Estimated by a model fitted to DFT

Within ML-estimated r2SCAN+rVV10, the Pm-3n Nb$_3$Sn(110)/Pm-3m NbRh$_3$(110) interface is found to have a work of separation of 6.1 J/m².

the P6$_3$/mmc PdTe(10-10)/R-3m PtCoO$_2$(11-20) interface was studied in ML-estimated r2SCAN+rVV10, where its work of separation equals 1.2 J/m².

the F-43m CuBr(111)A/R-3m NaLuS$_2$(0001) interface was studied in ML-estimated r2SCAN+rVV10, where its work of separation equals 0.5 J/m².

the Fm-3m CsF(110)/Fd-3m Gd$_2$Sn$_2$O$_7$(110) interface was studied in ML-estimated r2SCAN+rVV10, where its work of separation equals 0.7 J/m².

Within ML-estimated r2SCAN+rVV10, the P4/mmm TiAl(001)/Fm-3m RbCl(100) interface (remark: this method failed a lab check: work of separation) is found to have a work of separation of 0.3 J/m².

Within ML-estimated r2SCAN+rVV10, the P-6m2 MoP(10-11)/R-3m PtCoO$_2$(0001) interface is found to have a work of separation of 5.5 J/m².

Within ML-estimated r2SCAN+rVV10, I41/amd YSi2(001) on I-4 Zr3Te(110) is found to have a work of separation of 3.7 J/m².

the Cmce Ga(100)/Fm-3m Cu(111) interface was studied in ML-estimated r2SCAN+rVV10, where its work of separation equals 2.5 J/m².

Sb(0001)/NaF(001) was studied in ML-estimated r2SCAN+rVV10 (remark: this method failed a lab check: a work of adhesion's change between two substrates), where its work of separation equals 0.2 J/m².

the P6$_3$/mmc Ta$_4$AlC$_3$(0001)/I-42d CdGeAs$_2$(100) interface was studied in ML-estimated r2SCAN+rVV10 (remark: this method failed a lab check: work of separation), where its work of separation equals 3 J/m².

I4/mcm Mo5Ge3(100) on Im-3m W(100) was studied in ML-estimated r2SCAN+rVV10, where its work of separation equals 3.8 J/m².

Within ML-estimated r2SCAN+rVV10, Pnma LaYO3(110) on I41/amd CaCrO4(110) is found to have a work of separation of 1.3 J/m².

Within ML-estimated r2SCAN+rVV10, P63/m Nb3S4(10-10) on P-3m1 TiSe2(0001) is found to have a work of separation of 1.3 J/m².

Within ML-estimated r2SCAN+rVV10, the Cmmm Ta$_5$B$_6$(010)/I4/mcm Fe$_2$B(001) interface is found to have a work of separation of 7.1 J/m².

the Cmcm ScSi(001)/Pbcn MgNb$_2$O$_6$(100) interface was studied in ML-estimated r2SCAN+rVV10 (remark: this method failed a lab check: work of separation), where its work of separation equals 1.5 J/m².

Within ML-estimated r2SCAN+rVV10, P4/mmm PdHg(111) on P-3m1 SrMg2As2(0001) (remark: this method failed a lab check: work of separation) is found to have a work of separation of 1.6 J/m².

Within ML-estimated r2SCAN+rVV10, the C2/m TaSb$_2$(20-1)/Fm-3m PbSe(110) interface (remark: this method failed a lab check: work of separation) is found to have a work of separation of 0.6 J/m².

Within ML-estimated r2SCAN+rVV10, Pm-3m NbRh3(111) on Fm-3m Rb2O(110) (remark: this method failed a lab check: work of separation) is found to have a work of separation of 1.5 J/m².

I4/mcm Zr2Ni(211) on P-3m1 Pr2O2S(0001) was studied in ML-estimated r2SCAN+rVV10 (remark: this method failed a lab check: work of separation), where its work of separation equals 1.9 J/m².

P4/mbm Ta3B2(100) on Cmcm YGe(010) was studied in ML-estimated r2SCAN+rVV10, where its work of separation equals 3.2 J/m².

Within ML-estimated r2SCAN+rVV10, the I4/mcm CuAl$_2$(211)/R-3m PtCoO$_2$(0001) interface is found to have a work of separation of 6 J/m².

the Pm-3m CoAl(110)/P6$_3$/mmc Ru(0001) interface was studied in ML-estimated r2SCAN+rVV10, where its work of separation equals 4.6 J/m².

Within ML-estimated r2SCAN+rVV10, the P6$_3$/mmc Be(0001)/Ibam Ba$_2$ZnBi$_2$(110) interface (remark: this method failed a lab check: work of separation) is found to have a work of separation of 0.9 J/m².

the Fm-3m GeTe(110)/F-43m ThNiSn(110) interface was studied in ML-estimated r2SCAN+rVV10, where its work of separation equals 1.6 J/m².